{"compound": "NaErO₂", "space_group": "C2/c", "system": "Zr incorporated on the Er sublattice (ZrEr)", "method": "ML-HSE06", "remark": "further charges may be stable; 4f levels left out", "transition level ε(+1/0) measured from the VBM [eV]": 5.30}
{"compound": "Ca₃Sb₂", "space_group": "P3̄m1", "system": "Se incorporated on the Sb sublattice (SeSb)", "method": "ML-HSE06", "remark": "further charges may be stable", "transition level ε(+1/0) measured from the VBM [eV]": 1.16}
{"compound": "Ag₂UCl₈", "space_group": "I4/mmm", "system": "Cl vacancy defect (VCl)", "method": "ML-r2SCAN with HSE06 band edges", "remark": "further charges may be stable", "transition level ε(+1/0) measured from the VBM [eV]": 0.89}
{"compound": "Bi₂S₆O₂₁", "space_group": "P1̄", "system": "Cu incorporated on the Bi sublattice (CuBi)", "method": "ML-DD-RSH-CAM", "remark": "further charges may be stable", "transition level ε(+1/0) measured from the VBM [eV]": 1.33}
{"compound": "stannite Cu₂HgSnS₄", "system": "Sb incorporated on the Sn sublattice (SbSn)", "method": "ML-r2SCAN with HSE06 band edges", "remark": "further charges may be stable", "transition level ε(+1/0) measured from the VBM [eV]": 0.64}
{"compound": "Ca2SiSe4", "space_group": "Pnma", "system": "Br on Se's site", "method": "ML-r2SCAN+rVV10 with HSE06 band edges", "remark": "further charges may be stable", "transition level ε(+1/0) measured from the VBM [eV]": 2.31}
{"compound": "Mg₂VN₃", "space_group": "Cmc2₁", "system": "S incorporated on the N sublattice (S_N)", "method": "ML-r2SCAN with HSE06 band edges", "remark": "further charges may be stable", "transition level ε(+1/0) measured from the VBM [eV]": 2.21}
{"compound": "SrZn4Se5", "space_group": "R3m", "system": "Al on Sr's site", "method": "ML-r2SCAN+rVV10 with HSE06 band edges", "remark": "further charges may be stable", "transition level ε(+1/0) measured from the VBM [eV]": 1.92}
{"compound": "Sr₂ZnN₂", "space_group": "I4/mmm", "system": "Eu incorporated on the Sr sublattice (EuSr)", "method": "ML-r2SCAN with HSE06 band edges", "remark": "further charges may be stable", "transition level ε(+1/0) measured from the VBM [eV]": 0.98}
{"compound": "Co₂Sn₃Te₃", "space_group": "R3̄", "system": "vanadium incorporated on the Co sublattice", "method": "ML-DD-RSH-CAM", "remark": "further charges may be stable", "transition level ε(+1/0) measured from the VBM [eV]": 0.09}
{"compound": "Ag₂TaSbO₆", "space_group": "Fm3̄m", "system": "F incorporated on the O sublattice (FO)", "method": "ML-r2SCAN with HSE06 band edges", "remark": "further charges may be stable", "transition level ε(+1/0) measured from the VBM [eV]": 3.33}
{"compound": "BeMnSe₂", "space_group": "I4̄2d", "system": "native Mn interstitial (Mnᵢ)", "method": "ML-r2SCAN with HSE06 band edges", "remark": "further charges may be stable", "transition level ε(+1/0) measured from the VBM [eV]": 2.58}
{"compound": "Mg₂ZnS₃", "space_group": "Cc", "system": "vanadium incorporated on the Mg sublattice", "method": "ML-HSE06", "remark": "further charges may be stable", "transition level ε(+1/0) measured from the VBM [eV]": 2.12}
{"compound": "Cu₈GeS₆", "space_group": "Pna2₁", "system": "S antisite on the Ge site (SGe)", "method": "ML-r2SCAN with HSE06 band edges", "remark": "further charges may be stable", "transition level ε(+1/0) measured from the VBM [eV]": 0.45}
{"compound": "Mg6Te3SeS2", "space_group": "P-1", "system": "interstitial Se", "method": "ML-HSE06", "remark": "further charges may be stable", "transition level ε(+1/0) measured from the VBM [eV]": 0.31}
{"compound": "Ba₂ZrTiO₆", "space_group": "Fm3̄m", "system": "Al incorporated on the Ti sublattice (AlTi)", "method": "ML-HSE06", "remark": "further charges may be stable", "transition level ε(+1/0) measured from the VBM [eV]": 0.43}
{"compound": "Ba₃₅BeO₃₆", "space_group": "P3m1", "system": "Be antisite on the Ba site (BeBa)", "method": "ML-r2SCAN with HSE06 band edges", "remark": "further charges may be stable", "transition level ε(+1/0) measured from the VBM [eV]": 0.95}
{"compound": "ZnSnO3", "space_group": "R-3", "system": "Al on Zn's site", "method": "ML-DD-RSH-CAM", "remark": "further charges may be stable", "transition level ε(+1/0) measured from the VBM [eV]": 4.62}
{"compound": "CdSe", "space_group": "F4̄3m", "system": "N incorporated on the Se sublattice (NSe)", "method": "ML-HSE06", "remark": "further charges may be stable", "transition level ε(+1/0) measured from the VBM [eV]": 0.07}
{"compound": "K₂TiO₃", "space_group": "Cmcm", "system": "vanadium incorporated on the Ti sublattice", "method": "ML-HSE06", "remark": "further charges may be stable", "transition level ε(+1/0) measured from the VBM [eV]": 2.78}
{"compound": "MoSe₂", "space_group": "R3m", "system": "F incorporated on the Se sublattice (FSe)", "method": "ML-DD-RSH-CAM", "remark": "further charges may be stable", "transition level ε(+1/0) measured from the VBM [eV]": 0.63}
{"compound": "SrCaS₂", "space_group": "I4₁/amd", "system": "F incorporated on the S sublattice (FS)", "method": "ML-HSE06", "remark": "further charges may be stable", "transition level ε(+1/0) measured from the VBM [eV]": 3.45}
{"compound": "BN", "space_group": "P6₃mc", "system": "N vacancy defect (VN)", "method": "ML-DD-RSH-CAM", "remark": "further charges may be stable", "transition level ε(+1/0) measured from the VBM [eV]": 4.31}
{"compound": "CaZn₃O₄", "space_group": "Cm", "system": "interstitial H (Hᵢ)", "method": "ML-r2SCAN with HSE06 band edges", "remark": "further charges may be stable", "transition level ε(+1/0) measured from the VBM [eV]": 2.96}